Surrogate-model predictions

* Ni(110)/Hf5Si3(10-10): surrogate r2SCAN+rVV10 interfacial work of separation 4.3 J m-2
* CoGe2(111)/YB2(11-20): surrogate r2SCAN+rVV10 interfacial work of separation 2.66 J m-2
* R-3m RbNdS2(0001) on R-3m Ca2PI(0001): surrogate r2SCAN+rVV10 interfacial work of separation 0.25 J m-2
* Pm-3m RuAl(110) on I-42d AgAlSe2(101): surrogate r2SCAN+rVV10 (remark: this method failed a lab check: work of separation) interfacial work of separation 1.65 J m-2
* TlInTe2(110)/Mg2NF(101): surrogate r2SCAN+rVV10 interfacial work of separation 0.49 J m-2
* TiGe2(010)/IrO2(100): surrogate r2SCAN+rVV10 interfacial work of separation 3.81 J m-2
* TaB(010)/monoclinic Al2O3(100): surrogate r2SCAN+rVV10 (remark: this method failed a lab check: work of separation) interfacial work of separation 1.28 J m-2
* AuSn4(010)/LiCoO2(10-14): surrogate r2SCAN+rVV10 (remark: this method failed a lab check: work of separation) interfacial work of separation 0.88 J m-2
* YZn(111)/Ta2GaC(0001): surrogate r2SCAN+rVV10 interfacial work of separation 3.37 J m-2
* Pt2Si(100)/NbPd3(001): surrogate r2SCAN+rVV10 interfacial work of separation 4 J m-2
* ZrTe3(001)/ZrOS(110): surrogate r2SCAN+rVV10 (remark: this method failed a lab check: work of separation) interfacial work of separation 0.42 J m-2
* BaSb2O6(10-12)/BiOCl(001): surrogate r2SCAN+rVV10 interfacial work of separation 0.48 J m-2